Mg2N3 [C2/m, no. 12], (010) face, from the bulk band edges by ML-DFT-HSE06 → ionization potential (IP) 4.2 eV
amorphous Ga39Se32P29 by ML-DFT-r2SCAN (remark: a learned potential made the glass) → static k value 13
Hf2Te(001) deposited on CoF3(101) [Pnma] by ML-r²SCAN+rVV10 with HSE06 band edges (remark: this method failed a lab check) → electron Schottky barrier 0.7 eV
Hg2ZnS3 [Cmc21, no. 36], Li dopant on a Hg site (LiHg) by ML-r²SCAN with HSE06 band edges (remark: further charges may be stable) → (0/-) charge transition level above the VBM 0.0 eV
ScOCl (scandium oxychloride) [P21/c, no. 14], (100) face, from the bulk band edges by ML-DFT-HSE06 → ionization potential (IP) 8.9 eV
(SiO2)0.667(MgO)0.292(P2O5)0.042 glass by ML-r²SCAN+rVV10 (remark: a learned potential made the glass) → Young modulus 74 GPa
R-3c InBO3(10-11) on P43212 ZnP2(001) by ML-r²SCAN+rVV10 with HSE06 band edges → valence band discontinuity ΔE_v (positive if higher in InBO3) -2.7 eV
Hf20Ag17Se63 glass by ML-r²SCAN+rVV10 (remark: a learned potential made the glass) → Young modulus 40 GPa
Nb3Co2Au3 [Pmma] by ML-DFT-r2SCAN → estimated band-gap energy 0.0 eV
Sr5BiP2F [I4/mcm, no. 140], (100) face, from the bulk band edges by ML-DFT-r2SCAN → ionization potential (IP) 2.4 eV
Zr4Si4As2SeS [Amm2, no. 38], (010) face by ML-DFT-r2SCAN → work function 4.8 eV
LaH2Cl [R-3m, no. 166] by ML-r²SCAN+rVV10 → estimated band-gap energy 2.7 eV
In0.4375Ga0.5625As/Zn0.5625Cd0.3125Mg0.125S0.3125Se0.6875 heterostructure (substrate: Ge(110)) by ML-HSE06+SOC (remark: this method failed a lab check) → conduction band discontinuity ΔE_c (positive if higher in Zn0.5625Cd0.3125Mg0.125S0.3125Se0.6875) 0.2 eV
CuAu2TiSe4 [R-3m], (0001) surface by ML-r²SCAN+rVV10 → work function 5.4 eV
GaP/Hg0.3125Mg0.6875S on GaAs(110) by ML-HSE06+SOC (remark: this method failed a lab check) → conduction band discontinuity ΔE_c (positive if higher in Hg0.3125Mg0.6875S) -0.5 eV
AuSn on N-terminated diamond(001) by ML-r²SCAN with HSE06 band edges (remark: this method failed a lab check) → electron Schottky barrier 3.3 eV